1. magnesium osmium oxide (Mg2Os2O7) in No. 227: ML-r2SCAN mean phonon frequency 371 1/cm
2. magnesium chromium fluoride (MgCrF6) in No. 148: ML-r²SCAN+U mean phonon frequency 327 1/cm
3. scandium tin oxide (Sc2SnO) in No. 194: ML-r2SCAN mean phonon frequency 229 1/cm
4. SnBa2Te2Se2 in No. 11: ML-r²SCAN+rVV10 mean phonon frequency 101 1/cm